HfGe on 3C-SiC(001) by ML-r2SCAN -> specific interfacial energy 2.00 J/m²
Tc dissolved in Ta at 500 K by ML-r2SCAN -> segregation free energy at grain boundaries (ΔF$_{seg}$) -0.20 eV
Na$_{2}$MgGeTe$_{4}$ [I$\bar{4}$2m] by ML-r2SCAN -> estimated electronic band gap 0.67 eV
NiGe(001)/RuAl(111) interface by ML-r²SCAN+rVV10 (remark: this method failed a lab check) -> interfacial work of separation 4.18 J/m²